Surrogate-model predictions

estimated r²SCAN+rVV10 predicts that β-Co(110) deposited on Hf2Si(211) has a work of separation of 3.96 J/m2.
estimated r²SCAN+rVV10 predicts that P6/mmm YSi2(10-10) on P-4m2 CdZnTe2(001) [zincblende (100)] (remark: this method failed a lab check: work of separation) has a work of separation of 0.57 J/m2.
estimated r²SCAN+rVV10 gives NdSe(100) deposited on KCuO2(010) (remark: this method failed a lab check: work of separation) a work of separation of 1.75 J/m2.
estimated r²SCAN+rVV10 predicts that the interface between Re(0001) and Si3N4(10−10) (β-silicon nitride type) (remark: this method failed its lab check) has a work of separation of 2.7 J/m2.
estimated r²SCAN+rVV10 gives P6/mmm TaB2(10-11) on P63/mmc Zr(10-11) a work of separation of 4.18 J/m2.
estimated r²SCAN+rVV10 gives PdSb2(100) deposited on hexagonal CdS(10-10) (remark: this method failed a lab check: work of separation) a work of separation of 0.63 J/m2.
estimated r²SCAN+rVV10 gives V(110) on ZrC(001) (rock salt structure) (remark: this method has passed no lab check, and failed one on pairs that react) a work of separation of 3.95 J/m2.
estimated r²SCAN+rVV10 predicts that Sb2Te(0001) deposited on HfMo2(100) has a work of separation of 2.93 J/m2.